# Properties predicted by machine learning for known or invented materials (not first-principles results)

We ran ML-DFT-r2SCAN on orthorhombic Sr₂MnO₃(130) surface [Pca2₁, no. 29] (from the bulk band edges) and found that its IP is 2.75 eV.